A fitted model's guesses for real and hypothetical materials (not calculations):

[an ML model of the study of a defect (r2SCAN, against HSE06's band edges)] Lu2W3O12 [R-3c], interstitial Mn (remark: further charges may be stable): defect's formation energy in mid-gap, under the growth that favours it = 1.52 eV
[ML-r2SCAN with HSE06 band edges] Cs5Rb19Te12 [P-62m], Rb vacancy, in the growth that favours it most (remark: further charges may be stable): formation energy with Fermi level in mid gap = 0.50 eV
[ML-r2SCAN with HSE06 band edges] rhombohedral As2 Ca1 Ga2 O7 [R32, no. 155], lanthanum-for-calcium substitution (La_Ca), at the defect's most favorable μ limit (remark: further charges may be stable): formation energy with Fermi level in mid gap = 0.68 eV
[ML-r2SCAN with HSE06 band edges] monoclinic Lu2 O11 Sn4 [C2/c, no. 15], lutetium on the tin site (Lu_Sn), at the defect's most favorable μ limit (remark: further charges may be stable): formation energy with Fermi level in mid gap = 1.45 eV
[ML-r2SCAN+rVV10 with HSE06 band edges] TeS2 [Pbca], interstitial Te, in the growth that favours it most (remark: further charges may be stable): formation energy with Fermi level in mid gap = 1.30 eV
[an ML model of the study of a defect (r2SCAN+rVV10, against HSE06's band edges)] orthorhombic Hg2 Mg1 S3 [Imm2, no. 44], interstitial copper atom (Cu_i) (remark: further charges may be stable): defect's formation energy in mid-gap, under the growth that favours it = 0.36 eV
[ML-r2SCAN with HSE06 band edges] monoclinic Bi3 La1 O6 [P2/c, no. 13], oxygen vacancy (V_O), at the defect's most favorable μ limit (remark: further charges may be stable): formation energy with Fermi level in mid gap = 0.11 eV
[ML-r2SCAN with HSE06 band edges] monoclinic Ca2 Li4 N6 Ni1 Si2 [C2/m, no. 12], silicon vacancy (V_Si), at the defect's most favorable μ limit (remark: further charges may be stable): formation energy with Fermi level in mid gap = 4.76 eV
[ML-r2SCAN with HSE06 band edges] monoclinic Ca2 O7 Ta2 [C2/m, no. 12], native oxygen interstitial (O_i), at the defect's most favorable μ limit (remark: further charges may be stable): formation energy with Fermi level in mid gap = 1.41 eV
[an ML model of the study of a defect (r2SCAN+rVV10, against HSE06's band edges)] As4S4 [P21/c], Pd on As's site (remark: further charges may be stable): defect's formation energy in mid-gap, under the growth that favours it = 1.67 eV
[ML-r2SCAN with HSE06 band edges] MgIn2Se4 [P21/c], interstitial Se, in the growth that favours it most (remark: further charges may be stable): formation energy with Fermi level in mid gap = 1.04 eV
[ML-r2SCAN+rVV10 with HSE06 band edges] monoclinic Ag2 Rb1 S1 Se3 V1 [C2, no. 5], chlorine-for-selenium substitution (Cl_Se), at the defect's most favorable μ limit (remark: further charges may be stable): formation energy with Fermi level in mid gap = 1.06 eV
[an ML model of the study of a defect (r2SCAN, against HSE06's band edges)] rhombohedral Ba2 Hf6 O16 Th1 [R-3, no. 148], native barium interstitial (Ba_i) (remark: further charges may be stable): defect's formation energy in mid-gap, under the growth that favours it = 4.11 eV
[ML-r2SCAN+rVV10 with HSE06 band edges] Mg2TeSe [P3m1], interstitial C, in the growth that favours it most (remark: further charges may be stable): formation energy with Fermi level in mid gap = 4.55 eV
[ML-r2SCAN with HSE06 band edges] monoclinic In1 O4 V1 [P2/c, no. 13], indium vacancy (Vac_In), at the defect's most favorable μ limit (remark: further charges may be stable): formation energy with Fermi level in mid gap = 3.85 eV
[ML-r2SCAN with HSE06 band edges] cubic Cu6 Nb1 Se8 Ta1 [F-43m, no. 216], tungsten-for-niobium substitution (W_Nb), at the defect's most favorable μ limit (remark: further charges may be stable): formation energy with Fermi level in mid gap = 0.25 eV
[ML-r2SCAN+rVV10 with HSE06 band edges] RbMg2Cl5 [I4/mcm], Cl vacancy, in the growth that favours it most (remark: further charges may be stable): formation energy with Fermi level in mid gap = -0.09 eV
[ML-r2SCAN with HSE06 band edges] ZnIn2O4 [Fd-3m], O vacancy, in the growth that favours it most (remark: further charges may be stable): formation energy with Fermi level in mid gap = -0.75 eV
[ML-r2SCAN with HSE06 band edges] monoclinic Be2 Mg1 S3 [Cc, no. 9], interstitial hydrogen atom (H_i), at the defect's most favorable μ limit (remark: further charges may be stable): formation energy with Fermi level in mid gap = 2.02 eV
[ML-r2SCAN+rVV10 with HSE06 band edges] monoclinic Ag2 S2 Se1 Te1 [Cc, no. 9], antimony-for-selenium substitution (Sb_Se), at the defect's most favorable μ limit (remark: further charges may be stable): formation energy with Fermi level in mid gap = 1.16 eV
[ML-r2SCAN with HSE06 band edges] triclinic As1 Ba1 F7 [P-1, no. 2], interstitial indium atom (In_i), at the defect's most favorable μ limit (remark: further charges may be stable): formation energy with Fermi level in mid gap = 2.13 eV
[ML-r2SCAN+rVV10 with HSE06 band edges] TeSe [P1], Pd on Se's site, in the growth that favours it most (remark: further charges may be stable): formation energy with Fermi level in mid gap = 1.12 eV
[ML-r2SCAN+rVV10 with HSE06 band edges] tetragonal Cd4 Se3 Te1 [P-4m2, no. 115], interstitial boron atom (B_i), at the defect's most favorable μ limit (remark: further charges may be stable): formation energy with Fermi level in mid gap = 3.48 eV
[ML-r2SCAN with HSE06 band edges] trigonal Cd2 Hg1 Te3 [P3m1, no. 156], tellurium on the mercury site (Te_Hg), at the defect's most favorable μ limit (remark: further charges may be stable): formation energy with Fermi level in mid gap = 1.35 eV